Estimates from a network trained on simulations for materials that may not exist.

Zr2Ta3SnSb3O21 (C2/c)
functional: ML-r²SCAN
phonon contribution to the static permittivity: 16.8

FeBi2F8 (P-1)
functional: ML-r²SCAN+U+rVV10 and HSE06
phonon contribution to the static permittivity: 19.5

Ca2Ta5P3O22 (P2_1)
functional: ML-r²SCAN
phonon contribution to the static permittivity: 16.5

Y6Hf9Si3N22 (Cmm2)
functional: ML-r²SCAN
phonon contribution to the static permittivity: 27.3